Rough figures, taken from calculations and perturbed at random

We ran approximate HSE06 on a complex of an Al atom occupying a Si site and a H interstitial in zircon-type ZrSiO4 and found that its 0/-2 level, VBM-referenced is 5.05 eV.
We ran approximate HSE06 on Ti in place of one Hf atom next to Y on the Hf site in HfO2 [Pca21] and found that its -2/-3 ionization level above the VBM is 5.22 eV.
When Cl replacing a C atom beside Be in place of one Si atom in 4H-SiC is calculated with approximate HSE06, the +1/0 thermodynamic level (from VBM) is 2.92 eV.
We ran approximate HSE06 on F occupying one O site with a vacancy left by a missing Zr atom as its nearest neighbour in HfZrO4 [Pc] (an ordered alloy) (remark: F_O–v_Zr(+1) can rearrange into a lower defect; the host may rearrange around F_O–v_Zr(+1); the host may rearrange around F_O–v_Zr(0); F_O–v_Zr can rearrange into a lower defect) and found that its location of ε(+1/0) above the valence band edge is 1.52 eV.
When the nearest-neighbour configuration of a single Zn atom replacing Al and the Zn_Al substitutional defect in α-Al2O3 is calculated with approximate HSE06, the (0/-1) level measured from the valence band maximum is 0.81 eV.
When the nearest-neighbour pair of the In_Ga substitutional defect and substitutional Li on the Ga site in wurtzite GaN is calculated with approximate HSE06, the 0/-1 level, VBM-referenced is 0.76 eV.
We ran approximate HSE06 on a complex of the Ti-on-Hf substitution and N substituting for O at nearest-neighbour separation in hafnon, HfSiO4 (remark: N_O–Ti_Hf(+4) may not be converged; the host may rearrange around N_O–Ti_Hf(+4)) and found that its E(+4/+3) − E_VBM is 0.9 eV.
We ran approximate HSE06 on the nearest-neighbour pair of F substituting for O and the Ge vacancy in rutile GeO2 [P42/mnm] (remark: the host may rearrange around F_O–v_Ge(0); F_O–v_Ge can rearrange into a lower defect) and found that its 0/-2 charge-state transition energy above the VBM is 1.46 eV.
When interstitial Si as a nearest neighbour of one Zn atom in place of a host Si atom in silicon is calculated with approximate HSE06 (remark: Zn_Si–Si_i(+1) has rearranged away from the named sites; Zn_Si–Si_i(0) has rearranged away from the named sites), the transition level above valence band (+1/0) is 0.33 eV.
When F on O's site next to a vacancy of La in hexagonal La2O3 is calculated with approximate HSE06 (remark: F_O–v_La can rearrange into a lower defect), the ε(-3/-4) above the valence band maximum is 5.14 eV.
When substitutional F on the O site paired with the As_Si substitutional defect at nearest-neighbour distance in alpha-quartz SiO2 [P3221] is calculated with approximate HSE06, the 0/-2 level relative to the VBM is 6.93 eV.
When one Hf atom in place of a host Y atom paired with a single Zr atom replacing Y at nearest-neighbour distance in bixbyite Y2O3 is calculated with approximate HSE06, the transition level above valence band (+2/+1) is 5.03 eV.
We ran approximate HSE06 on a Zr atom occupying an Al site in wurtzite AlN and found that its ε(+1/0) − E_V is 4.39 eV.
We ran approximate HSE06 on N occupying one O site paired with the Ga_Mg substitutional defect at nearest-neighbour distance in periclase (MgO) (remark: Ga_Mg–N_O(+4) may not be converged) and found that its +4/+2 thermodynamic level (from VBM) is -0.61 eV.
When the nearest-neighbour configuration of a vacancy on the B sublattice and Mg at a site normally held by B in cubic BN is calculated with approximate HSE06 (remark: Mg_B–v_B(+1) can rearrange into a lower defect; the host may rearrange around Mg_B–v_B(+1); Mg_B–v_B(0) can rearrange into a lower defect; Mg_B–v_B can rearrange into a lower defect), the ε(+1/0) referenced to the valence band edge is 0.05 eV.
We ran approximate HSE06 on Mg substituting for Al in rhombohedral LaAlO3 and found that its ε(0/-1) − E_V is 0.38 eV.